Surrogate-model predictions

[ML-r2SCAN+rVV10] P6/mmm NdGa2(10-12) on Fm-3m TiN(100): W_sep = 1.6 J m⁻²
[ML-r2SCAN+rVV10] Hf₂Te(100)/Ir(111) stack: W_sep = 3.6 J m⁻²
[ML-r2SCAN+rVV10] TiRe(100)/RbN₃(001) stack (remark: this method failed a lab check: work of separation): W_sep = 1.8 J m⁻²
[ML-r2SCAN+rVV10] NbGe₂(0001)/ZrSe₂(0001) stack (remark: this method failed a lab check: work of separation): W_sep = 0.8 J m⁻²
[ML-r2SCAN+rVV10] hexagonal La(0001)/MoO₃(100) stack (remark: this method failed a lab check: work of separation): W_sep = 5.1 J m⁻²
[ML-r2SCAN+rVV10] Sr(0001)/Hf₃Al₃C₅(0001) stack: W_sep = 1.6 J m⁻²
[ML-r2SCAN+rVV10] HfMo₂(100)/CoAsS(010) stack (remark: this method failed a lab check: work of separation): W_sep = 3.6 J m⁻²
[ML-r2SCAN+rVV10] I4/mmm In(101) on I41md TaP(001): W_sep = 3.1 J m⁻²
[ML-r2SCAN+rVV10] P213 CoSi(100) on Fm-3m ScN(100) (remark: this method failed a lab check: work of separation): W_sep = 2.5 J m⁻²
[ML-r2SCAN+rVV10] TaSe₃(001)/Cu₃TaSe₄(110) stack (remark: this method failed a lab check: work of separation): W_sep = 0.5 J m⁻²
[ML-r2SCAN+rVV10] In(101) coating on Li₃PO₄(010) (remark: this method failed a lab check: a work of adhesion's change between two substrates): W_sep = 0.4 J m⁻²
[ML-r2SCAN+rVV10] P63/mmc WS2(0001) on P-4m2 AlInP2(100) [zincblende (110)]: W_sep = 0.3 J m⁻²
[ML-r2SCAN+rVV10] LuRh₂(111)/Mo₂C(010) stack: W_sep = 4.4 J m⁻²
[ML-r2SCAN+rVV10] CsPbCl₃(110)/Cu₂ZnGeSe₄(001) stack: W_sep = 0.3 J m⁻²
[ML-r2SCAN+rVV10] RuAl(100)/RbSmS₂(0001) stack (remark: this method failed a lab check: work of separation): W_sep = 0.6 J m⁻²
[ML-r2SCAN+rVV10] Pm-3m Ti3InN(100) on Fm-3m NiSi2(110): W_sep = 3 J m⁻²